Surrogate-model predictions

| Crystal | Symmetry | Case | Method | Result |
|---|---|---|---|---|
| baddeleyite-type HfO2 | - | substitutional N on the O sublattice next to a vacancy on the O site | estimated HSE06 | pair binding energy (N_O(+5) + v_O(+2) → N_O–v_O(+7)) -1.41 eV |
| SiGe, ordered as zinc blende (the real alloy is random) | - | interstitial K next to a Na atom at an interstitial site | ML-predicted HSE06 | defect-pair binding energy for K_i(+1) + Na_i(+1) + 2 e⁻ → K_i–Na_i(0) 0.09 eV |
| zinc-blende InP | F-43m | As occupying one In site and a vacant In site side by side | estimated HSE06 | binding energy for E_F pinned at mid-gap 1.47 eV |
| 2H-WSe2 | P63/mmc | complex of cadmium on the tungsten site and phosphorus on the selenium site | ML-HSE06 | charge-neutral pair binding energy 0.61 eV |